Estimates, from a fitted model

Columns: ML-estimated Debye temperature [K]; ML-estimated thermal conductivity [W/(m K)]; ML-estimated hardness [gigapascals]
YbBi2Rh2 is 169 10 2.76
YSe3 is 218 9 1.96
SrNi2Al9 is 436 46 5.7
TaReMn is 324 11 11.2
KCu3Ru4O12 is 510 6.4 12.4
Zr6S7In16 is 237 14 2.12
LaFe2AsO is 290 3.3 5.6
PtZn2 is 266 72 3.61